Output of a DFT surrogate for possibly hypothetical materials (not calculations):

monoclinic lanthanum copper zirconium oxide La2CuZrO6 in Cm, #8
functional: ML-r2SCAN
predicted smallest valence-to-conduction band separation at the same k-point: 1.08 eV

monoclinic potassium tin oxide K2Sn3O4 in C2/c, #15
functional: ML-HSE06
predicted smallest valence-to-conduction band separation at the same k-point: 1.88 eV

orthorhombic Fe2AlO2(SbO3) in Pbam, #55
functional: ML-r2SCAN+U
predicted smallest valence-to-conduction band separation at the same k-point: 1.78 eV

monoclinic sodium lithium mercury chloride Na2Li2HgCl6 in C2/c, #15
functional: ML-r2SCAN+rVV10
predicted smallest valence-to-conduction band separation at the same k-point: 3.22 eV

rhombohedral Ni3(VS4)2 in R-3m, #166
functional: ML-r2SCAN+U
predicted smallest valence-to-conduction band separation at the same k-point: 0.63 eV

YTeF7 in P21
functional: ML-r2SCAN
predicted smallest valence-to-conduction band separation at the same k-point: 5.73 eV

orthorhombic RbAgSn2Bi2S6 in Cmcm, #63
functional: ML-HSE06
predicted smallest valence-to-conduction band separation at the same k-point: 1.12 eV

BaMgNI in R3m
functional: ML-r2SCAN
predicted smallest valence-to-conduction band separation at the same k-point: 2.40 eV

Ag3Cd2Ga3O8 in P-4
functional: ML-HSE06
predicted smallest valence-to-conduction band separation at the same k-point: 1.26 eV

K3Rb2In2Ga3Se10 in P-4m2
functional: ML-HSE06
predicted smallest valence-to-conduction band separation at the same k-point: 2.52 eV

SrTeO4 in P21/c
functional: ML-r2SCAN
predicted smallest valence-to-conduction band separation at the same k-point: 3.03 eV

tetragonal sodium manganese fluoride Na2MnF6 in P42/mnm, #136
functional: ML-HSE06
predicted smallest valence-to-conduction band separation at the same k-point: 5.12 eV

CaMn5Be3F22 in C2/c
functional: ML-HSE06
predicted smallest valence-to-conduction band separation at the same k-point: 2.85 eV

rhombohedral Cs2Na2Tc2O3(AsO4)2 in R32, #155
functional: ML-HSE06
predicted smallest valence-to-conduction band separation at the same k-point: 2.96 eV

InVNbO6 in C2/c
functional: ML-HSE06
predicted smallest valence-to-conduction band separation at the same k-point: 2.58 eV

cubic ordered In0.25Al0.75P in P-43m, #215
functional: ML-r2SCAN
predicted smallest valence-to-conduction band separation at the same k-point: 2.11 eV

CaTiBr6 in R-3
functional: ML-PBE0
predicted smallest valence-to-conduction band separation at the same k-point: 3.19 eV

rhombohedral AgNi2IO6 in R3, #146
functional: ML-r2SCAN+U
predicted smallest valence-to-conduction band separation at the same k-point: 0.91 eV

tetragonal V3SiB6O12NI in I-4c2, #120
functional: ML-HSE06
predicted smallest valence-to-conduction band separation at the same k-point: 3.15 eV

Tl3WO3F3 in R3
functional: ML-HSE06
predicted smallest valence-to-conduction band separation at the same k-point: 4.46 eV

monoclinic Cs5K2Ag2IrO8 in P21/c, #14
functional: ML-HSE06
predicted smallest valence-to-conduction band separation at the same k-point: 1.68 eV

tetragonal barium gadolinium oxide Ba3Gd2O6 in I4/mmm, #139
functional: ML-r2SCAN
predicted smallest valence-to-conduction band separation at the same k-point: 2.80 eV

orthorhombic Bi3BO6 in Cmc21, #36
functional: ML-r2SCANh
predicted smallest valence-to-conduction band separation at the same k-point: 3.71 eV

trigonal Si16Ge3B36C9 in P3m1, #156
functional: ML-r2SCAN
predicted smallest valence-to-conduction band separation at the same k-point: 1.20 eV

triclinic TlBi8Ga2RhTa4O28 in P1, #1
functional: ML-HSE06
predicted smallest valence-to-conduction band separation at the same k-point: 2.83 eV

monoclinic C14H9FN2 in P21, #4
functional: ML-HSE06
predicted smallest valence-to-conduction band separation at the same k-point: 3.30 eV

Cs4BeO3 in P-1
functional: ML-r2SCAN
predicted smallest valence-to-conduction band separation at the same k-point: 2.44 eV

monoclinic Cr(NH3)4BrF2 in C2/m, #12
functional: ML-r2SCAN+U+rVV10
predicted smallest valence-to-conduction band separation at the same k-point: 3.78 eV

triclinic BiPSe3S in P-1, #2
functional: ML-r2SCAN+rVV10
predicted smallest valence-to-conduction band separation at the same k-point: 1.49 eV

AlPaBr4Cl4 in I-4
functional: ML-HSE06
predicted smallest valence-to-conduction band separation at the same k-point: 3.27 eV

monoclinic Si14H20Br3ITc2 in C2/c, #15
functional: ML-r2SCAN+rVV10
predicted smallest valence-to-conduction band separation at the same k-point: 2.16 eV

triclinic BaCuBi2Te4S in P-1, #2
functional: ML-r2SCAN+rVV10
predicted smallest valence-to-conduction band separation at the same k-point: 0.44 eV